tetragonal Sm2Ti2O5S2 in I4/mmm, tetragonal, Y substituting for Ti
functional: ML-HSE06
remark: further charges may be stable; 4f levels left out
transition level below conduction band (+1/0): 2.15 eV

orthorhombic Sn2Ge8As in Amm2, orthorhombic
functional: ML-r²SCAN
reflectance (550 nm): 46.0 %

monoclinic Sr(NH3)2I2 in C2/m, monoclinic
functional: ML-r²SCAN+rVV10
elastic constant (C11): 19 GPa

trigonal Sc2BiN2 in P-3m1, trigonal
functional: ML-r²SCAN
net magnetic moment: 0.000 μB/atom

rhombohedral CdZn3B6O13 in R3m, rhombohedral
functional: ML-r²SCAN
elastic constant (C44): 77.1 GPa

LaY2MnGaS7 in P63, at 300 K
functional: ML-r²SCAN
isochoric heat capacity: 1.73 MJ/(m³ K)

Zn9Ga6Fe2Sn15Ir6 in P1
functional: ML-r²SCAN
resistivity times mean free path: 39.9 ×10⁻¹⁶ Ω m²

hexagonal Zr3Al2Zn3 in P-62m, hexagonal
functional: ML-r²SCAN
states at Fermi level with spin-orbit coupling: 0.490 per eV per atom